Estimates, from a fitted model

ML-estimated energy gap [eV]
orthorhombic Ag2Tl2GeTe4 (space group Ibam, no. 72) is 0.75
AlYMgS4 is 3.6
tetragonal CuGaS0.4Se1.6 (space group I-42d, no. 122) is 1.8
KCd0.9Mg0.1CO3F is 5.3
CoPbSe2S6 is 1.4
tetragonal V4Li2MnO12 (space group P4/nbm, no. 125) is 1.8
Sr2CoS3O9 is 3.6
SnH2C2S5 is 2.5
ZrGe0.95Sn0.05Te4 is 0.50
PbTe0.55Se0.35O0.005S0.095 is 0.32
CuO3SmSr is 3.1
Ge0.87Eu0.13S is 1.5
Zn11Mg2Cs6Se16 is 2.9
Sr2Y0.96Pr0.04TaO6 is 4.7
NiBr2O6 is 3.9
MnCr0.6Sb1.4S4 is 1.0
Zn2HgO3 is 2.4
Ba3Se4 is 1.8
Na3.4Li0.6V2O7 is 3.3
CoIr1.95Ru0.05O4 is 1.7
TlSb2Ni3Br3 is 1.1
cubic AlNbPb2O6 (space group Pm-3m, no. 221) is 3.2
BaTe3F is 1.0
Sn2InCe3Se8 is 1.1
Ga1.25Al0.75O3 is 5.8
AgAl3As2Se1.84S0.16 is 2.2
GaAlS3 is 3.4
Mo0.65PbTe0.35S4 is 1.5
NaGaBa4Se6 is 2.6
In0.62Ga0.38As0.4P0.6 is 1.4
cubic GaP0.04As0.96 (space group F-43m, no. 216) is 1.5
Sm4S3O4 is 2.6